Estimates, from a fitted model

# ML-estimated band gap [electronvolts]; ML-estimated thermal conductivity λ [W/(m K)]; ML-estimated melting point [kelvins]; ML-estimated highest zone-center phonon frequency [wavenumbers]; ML-estimated enthalpy of formation ΔH_f [eV/atom]
Sb2 Si1 Zn1: 1.18 12.8 944 350 -0.06
indium gallium mercury selenide (In1.61Ga0.39HgSe4): 1.51 1.00 1119 250 -0.56
copper indium aluminum sulfide (Cu2InAlS4): 2.27 2.81 1434 450 -0.8
CrSe0.04S3.96Sb2: 0.99 1.09 961 360 -0.48
Cs2Rb0.15Li0.85YCl6: 7.44 0.69 1008 290 -2.5
Ba1 Na2 S4 Si1: 4.24 1.34 1338 540 -1.6
Cl2 Cu1 Sb1 Se1: 1.62 0.89 666 280 -0.62
Na2Sn2Hg2.6Cd0.4S8: 2.44 0.69 883 380 -0.61
Ag3 In2 N1 O6: 2.46 2.21 1136 940 -0.9
aluminum gallium oxide (Al1.85Ga0.15O3): 8.16 12.2 2030 820 -3.4
aluminum gallium oxide (Al0.44Ga1.56O3): 5.27 9.9 1996 800 -2.5
thallium aluminum indium selenide (TlAl0.43In0.57Se2): 1.57 0.454 1065 370 -0.68
yttrium titanium zinc oxide (Y2TiZnO6) (P21/c): 3.55 2.52 1991 700 -3.3
bismuth yttrium iron oxide (Bi0.92Y0.08FeO3): 2.26 2.91 1359 660 -1.6
tin iridium oxide (SnIr2O6): 1.03 31.0 1734 770 -1.2
potassium mercury bromide (KHg2Br3): 2.88 0.333 538 210 -1.0
Rb6V3Ag3Pb2Se16: 1.09 0.429 920 340 -0.79
BaBr0.97Li0.03F: 6.92 1.42 1214 280 -3.5
scandium oxide (Sc3O4): 5.12 22.7 2712 630 -3.9
K0.25Cs0.75LiSnSe3: 1.94 0.60 886 370 -1.0
bismuth yttrium oxide (Bi12.85Y0.15O20): 2.98 1.17 1165 610 -1.2
Ag2 Er2 Ge1 S6: 2.40 0.80 1352 380 -1.2
KSrBi intermetallic: 0.37 1.31 1260 130 -0.8
RbSnS3: 2.28 1.13 892 380 -0.9
cadmium mercury selenide (Cd0.84Hg0.16Se): 1.09 1.64 1363 200 -0.64
Ca3 Fe3 Li9 N7 Sb1: 1.23 3.35 1306 750 -0.71
Li0.5Na0.5SbSe2: 1.06 0.79 855 260 -0.67
copper silver chloride (CuAg2Cl4): 1.95 0.489 614 320 -0.70
Ba2LiNb3O10: 3.41 1.48 1715 900 -3.1
K1 La21 O36 Rb8: 4.96 1.52 2007 560 -3.3
Rb3In3As4S12: 2.32 0.92 840 400 -0.68
lithium silver telluride (LiAgTe): 1.31 0.92 1067 240 -0.62